Crystal & Space group & Theory & Zero point energy [meV/atom] \\
\hline
tetragonal Zn$_{3}$MgTe$_{4}$ & No. 121 & ML-r2SCAN+rVV10 & 25.5 \\
monoclinic Ag$_{2}$TeO$_{3}$ & No. 14 & ML-r²SCAN & 44.0 \\
monoclinic La$_{3}$Os$_{2}$Te$_{10}$ & No. 12 & ML-r²SCAN & 19.8 \\
orthorhombic GaNiPRuRh & No. 62 & ML-r²SCAN & 38.2 \\
orthorhombic K$_{4}$SrAs$_{2}$Te$_{8}$ & No. 72 & ML-r2SCAN+rVV10 & 18.0 \\
Al5Pt3Rh2C5 & P2/m & ML-r2SCAN+rVV10 & 68.4 \\
tetragonal K$_{3}$Rb$_{9}$SO$_{16}$F$_{4}$ & No. 140 & ML-r²SCAN & 51.3 \\
trigonal BaFeRhO$_{6}$ & No. 149 & ML-r2SCAN+U & 65.8 \\
rhombohedral AgInSeS & No. 160 & ML-r²SCAN & 25.3 \\
rhombohedral RbClO$_{3}$ & No. 160 & ML-r²SCAN & 66.7 \\
trigonal AgScS$_{2}$ & No. 156 & ML-r²SCAN & 34.7 \\
hexagonal InI$_{3}$ & No. 176 & ML-r2SCAN+rVV10 & 15.1 \\
TiIn(BO3)2 & P-1 & ML-r2SCAN+U & 100 \\
rhombohedral EuCd$_{2}$I$_{6}$ & No. 166 & ML-r2SCAN+rVV10 & 13.9 \\
monoclinic Sr$_{2}$PtGeO$_{6}$ & No. 14 & ML-r²SCAN & 59.3 \\
Hf2ZrO6 & C2/m & ML-r2SCAN+rVV10 & 67.4 \\